Estimates for ideal, clean interfaces

Formula  Theory  Remark  Separation work [J/m2]
Cu3TaS4(100) [P-43m] covered by MnPt(001) [P4/mmm]  ML-estimated r²SCAN+rVV10  this method failed a lab check: work of separation  1.7